Q: What does ML-r2SCAN+rVV10 give for Te24Li40CoN2Si2 [No. 2]?
A: The cohesive energy is 3.08 eV/atom.

Task: estimate the ML-r2SCAN meta-GGA result for Zn2Si5N8 [No. 4].
Answer: cohesive energy 5.35 eV/atom